Estimated by a model fitted to DFT

surrogate HSE06 predicts that germanium substituting for silicon next to indium in place of one silicon atom in 4H-SiC has a stabilization energy of the pair in Ge_Si(0) + In_Si(-1) → Ge_Si–In_Si(-1) of -0.1 eV. ML-predicted HSE06 gives a nitrogen atom occupying an oxygen site paired with substitutional tin on the hafnium sublattice in hafnon, HfSiO4 (remark: shallow levels aren't counted) a ε(+1/0) − E_V of 1.44 eV. ML-estimated r2SCAN gives Ta migration by the vacancy mechanism in BAs (space group F-43m) (zinc-blende, on B's site, paired with a vacancy of B, charge +1) a migration enthalpy of 3.96 eV. ML-HSE06 gives a nearest-neighbor pair of a niobium atom occupying a zirconium site and substitutional cadmium on the zirconium sublattice in monoclinic ZrO2 a defect-pair binding energy for Cd_Zr(-2) + Nb_Zr(0) → Cd_Zr–Nb_Zr(-2) of 0.15 eV. estimated HSE06 predicts that the Mg_C-Te_C complex in diamond has a neutral-state association energy of 6.77 eV. surrogate HSE06 predicts that the Al_Zr substitutional defect directly beside substitutional Sr on the Zr site in Hf0.5Zr0.5O2 in hafnia's polar orthorhombic form, with Hf and Zr in alternate (001) planes has a binding energy (positive if they attract) (between neutral defects) of 1.36 eV. ML-HSE06 gives silver in place of one gallium atom paired with interstitial fluorine in InGaZnO4 (space group P2/m) (an ordered alloy) (remark: shallow levels aren't counted) an energy of the 0/-1 transition above the valence band top of 0.82 eV. estimated HSE06 gives a nearest-neighbor pair of a H_i interstitial and magnesium replacing an indium atom in CuAu-I ordered InGaAs2 (space group P-4m2) (an ordered alloy) a binding energy of the 0 complex of 0.54 eV. ML-HSE06 gives a Mo atom occupying a Hf site paired with a Be atom at an interstitial site in monoclinic HfO2 (space group P21/c) (remark: shallow levels aren't counted) a thermodynamic charge transition level (+4/+3) from the valence band of 2.13 eV. ML-estimated r2SCAN predicts that substitutional Cl on the O sublattice diffusing with a O vacancy with charge +3 in Sc2O3 (bixbyite) has a migration energy of 1.84 eV. ML-estimated HSE06 gives B at a site normally held by Ga and substitutional Al on the Ga site side by side in β-Ga2O3 a binding energy of the complex formed via Al_Ga(0) + B_Ga(0) → Al_Ga–B_Ga(0) of 0.01 eV. ML-HSE06 gives a complex of Ag replacing a Si atom and Ag replacing a Si atom in silicon a fixed-charge binding energy for Ag_Si(-1) + Ag_Si(0) → Ag_Si–Ag_Si(-1) of 1.82 eV. ML-predicted HSE06 gives the Ge-on-Ga substitution paired with Cu at a site normally held by Ga at nearest-neighbour distance in wurtzite GaN (space group P63mc) an association energy for Cu_Ga(-2) + Ge_Ga(+1) → Cu_Ga–Ge_Ga(-1) of 0.95 eV. estimated r2SCAN gives Br on interstitial sites in the +3 charge state in SnO2 (rutile) a migration barrier of 1.24 eV. ML-estimated HSE06 predicts that W on Ti's site next to interstitial N in rutile TiO2 has a binding energy of the neutral pair of 1.42 eV. ML-predicted HSE06 predicts that Br atom at an interstitial site [-1] in La2O3 (space group P-3m1) (hexagonal) has an activation energy for migration of 0.78 eV. ML-predicted HSE06 predicts that the vanadium interstitial complexed with Si-site Mn in sinoite (disilicon dinitride oxide) has a binding energy (positive if they attract) (Mn_Si(-2) + vanadium_i(0) → Mn_Si–vanadium_i(-2)) of 1.11 eV. ML-HSE06 gives Fe occupying one Al site directly beside the Zn_Al substitutional defect in corundum (Al2O3) a binding energy of the pair in charge state -1 of 0.13 eV. ML-predicted HSE06 predicts that Na on Al's site next to Y on Al's site in wurtzite AlN has a fixed-charge binding energy for Na_Al(-2) + Y_Al(0) → Na_Al–Y_Al(-2) of 0.02 eV. estimated r2SCAN predicts that Ti migration by the interstitial mechanism in ZnS (space group F-43m) (zinc-blende, charge +1) has a migration barrier of 1.32 eV. ML-predicted HSE06 predicts that O substituting for Se as a nearest neighbour of a single Na interstitial in zinc-blende ZnSe has a reaction energy gain for O_Se(0) + Na_i(+1) → O_Se–Na_i(+1) of 0.15 eV. ML-HSE06 gives Nb substituting for B in the first coordination shell of Hf substituting for B in cubic BN (remark: shallow levels aren't counted) a transition level above valence band (+2/+1) of 2.85 eV. estimated HSE06 gives the Zr_In-Co_i pair in bixbyite In2O3 (space group Ia-3) a binding energy evaluated at the host's own trapped hole's level of -1.37 eV. surrogate HSE06 gives a complex of chlorine replacing an oxygen atom and a Nb_Zr substitution in zircon, ZrSiO4 a neutral binding energy of 1.28 eV. ML-predicted HSE06 gives As on Ga's site next to Be on Ga's site in ZB GaAs a binding energy of the complex formed via As_Ga(+1) + Be_Ga(-1) → As_Ga–Be_Ga(0) of 0.3 eV. estimated r2SCAN predicts that vacancy-mediated Zn_Si (V_Si partner) in CoSi2 (fluorite-type) has an energy barrier for diffusion (excluding formation) of 1.92 eV. estimated HSE06 predicts that an extra H atom between lattice sites paired with one O atom in place of a host Si atom at nearest-neighbour distance in zinc-blende SiGe (space group F-43m) (an ordered alloy) (remark: shallow levels aren't counted) has a +1/0 level, VBM-referenced of 0.7 eV. ML-HSE06 predicts that the first-neighbour pair formed by a single O vacancy and one Sr atom in place of a host Y atom in bixbyite Y2O3 (remark: shallow levels aren't counted) has a distance of the +1/0 level below the conduction band of 2.23 eV. ML-r2SCAN gives Mn(Si) diffusing via V(Si) in NiSi (orthorhombic) a migration enthalpy of 1.8 eV. ML-estimated HSE06 predicts that an extra H atom between lattice sites as a nearest neighbour of one Ba atom in place of a host Ge atom in diamond-cubic Ge (space group Fd-3m) has a binding energy (Fermi level at the conduction band's bottom) of 0.95 eV. surrogate HSE06 gives an interstitial Cu atom with the Sb-on-Ge substitution as its nearest neighbour in rutile GeO2 a binding energy (positive if they attract) (Sb_Ge(+1) + Cu_i(+2) → Sb_Ge–Cu_i(+3)) of -0.85 eV. ML-HSE06 gives Sc at a Si site beside an O atom occupying a N site in β-Si3N4 (remark: shallow levels aren't counted) a ε(0/-2) − E_V of 4.72 eV.